Neural-network predictions for known or invented materials

a-P0.7La0.3O2.2/SiGe stack; ML-r2SCAN with hybrid band edges (remark: a learned potential made the glass; this method failed a lab check); ΔEc (P0.7La0.3O2.2 relative to SiGe) 3.96 eV
amorphous Ga0.6Y0.4O0.91N0.39 on Si; ML-r2SCAN with hybrid band edges (remark: a learned potential made the glass; this method failed a lab check); ΔEc (Ga0.6Y0.4O0.91N0.39 relative to Si) 0.44 eV
amorphous Si0.8In0.2O1.9 on SiGe3; ML-r2SCAN with hybrid band edges (remark: a learned potential made the glass; this method failed a lab check); ΔEc (Si0.8In0.2O1.9 relative to SiGe3) 2.03 eV
a-Be0.6Ti0.4O1.4/GaN stack; ML-r2SCAN with hybrid band edges (remark: a learned potential made the glass; this method failed a lab check); ΔEc (Be0.6Ti0.4O1.4 relative to GaN) 1.05 eV
a-Al0.9In0.1O1.5/GaN stack; ML-r2SCAN with hybrid band edges (remark: a learned potential made the glass; this method failed a lab check); ΔEc (Al0.9In0.1O1.5 relative to GaN) 1.37 eV
a-Al0.8Ca0.2O1.4/InGaP2 stack; ML-r2SCAN with hybrid band edges (remark: a learned potential made the glass; this method failed a lab check); ΔEc (Al0.8Ca0.2O1.4 relative to InGaP2) 2.22 eV
a-La0.8Al0.2O1.5/4H-SiC stack; ML-r2SCAN with hybrid band edges (remark: a learned potential made the glass; this method failed a lab check); ΔEc (La0.8Al0.2O1.5 relative to 4H-SiC) 0.51 eV
a-Lu0.6Y0.4O0.91N0.39/4H-SiC stack; ML-r2SCAN with hybrid band edges (remark: a learned potential made the glass; this method failed a lab check); ΔEc (Lu0.6Y0.4O0.91N0.39 relative to 4H-SiC) -0.29 eV
amorphous Zr0.9Si0.1S2 on GaN; ML-r2SCAN with hybrid band edges (remark: a learned potential made the glass; this method failed a lab check); ΔEc (Zr0.9Si0.1S2 relative to GaN) 0.81 eV
a-Dy0.6Zr0.4O1.7/4H-SiC stack; ML-r2SCAN with hybrid band edges (remark: a learned potential made the glass; this method failed a lab check; 4f levels left out); ΔEc (Dy0.6Zr0.4O1.7 relative to 4H-SiC) 0.19 eV
amorphous B2Hf2O7 on Ge; ML-r2SCAN with hybrid band edges (remark: a learned potential made the glass; this method failed a lab check); ΔEc (B2Hf2O7 relative to Ge) 3.33 eV
amorphous Ti0.7Si0.3O1.71N0.19 on GaN; ML-r2SCAN with hybrid band edges (remark: a learned potential made the glass; this method failed a lab check); ΔEc (Ti0.7Si0.3O1.71N0.19 relative to GaN) 1.05 eV
a-Si0.8Mg0.2O1.8/Si stack; ML-r2SCAN with hybrid band edges (remark: a learned potential made the glass; this method failed a lab check); ΔEc (Si0.8Mg0.2O1.8 relative to Si) 2.69 eV
a-YLaO3/4H-SiC stack; ML-r2SCAN with hybrid band edges (remark: a learned potential made the glass; this method failed a lab check); ΔEc (YLaO3 relative to 4H-SiC) -0.01 eV
a-Hf0.7Ga0.3O1.85/monolayer MoTe2 stack; ML-r2SCAN with hybrid band edges (remark: a learned potential made the glass; this method failed a lab check); ΔEc (Hf0.7Ga0.3O1.85 relative to MoTe2) 1.35 eV
amorphous NbScO4 on Ge; ML-r2SCAN with hybrid band edges (remark: a learned potential made the glass; this method failed a lab check); ΔEc (NbScO4 relative to Ge) 1.60 eV
a-Si2Y2O7/monolayer MoS2 stack; ML-r2SCAN with hybrid band edges (remark: a learned potential made the glass; this method failed a lab check); ΔEc (Si2Y2O7 relative to MoS2) 3.02 eV
a-SrTiO3/GaN stack; ML-r2SCAN with hybrid band edges (remark: a learned potential made the glass; this method failed a lab check); ΔEc (SrTiO3 relative to GaN) 1.69 eV
a-Nb0.8Mg0.2O1.89N0.21/GaN stack; ML-r2SCAN with hybrid band edges (remark: a learned potential made the glass; this method failed a lab check); ΔEc (Nb0.8Mg0.2O1.89N0.21 relative to GaN) 0.72 eV
a-Zr2Y2O7/monolayer MoS2 stack; ML-r2SCAN with hybrid band edges (remark: a learned potential made the glass; this method failed a lab check); ΔEc (Zr2Y2O7 relative to MoS2) 2.91 eV
amorphous Ga0.6Sc0.4O1.29N0.14 on GaN; ML-r2SCAN with hybrid band edges (remark: a learned potential made the glass; this method failed a lab check); ΔEc (Ga0.6Sc0.4O1.29N0.14 relative to GaN) 0.94 eV
a-La2O3/SiGe3 stack; ML-r2SCAN with hybrid band edges (remark: a learned potential made the glass; this method failed a lab check); ΔEc (La2O3 relative to SiGe3) 2.43 eV
a-Hf0.8Al0.2O1.38N0.35/InP stack; ML-r2SCAN with hybrid band edges (remark: a learned potential made the glass; this method failed a lab check); ΔEc (Hf0.8Al0.2O1.38N0.35 relative to InP) 2.28 eV
a-Si0.5Er0.5O1.27N0.32/4H-SiC stack; ML-r2SCAN with hybrid band edges (remark: a learned potential made the glass; this method failed a lab check; 4f levels left out); ΔEc (Si0.5Er0.5O1.27N0.32 relative to 4H-SiC) 1.37 eV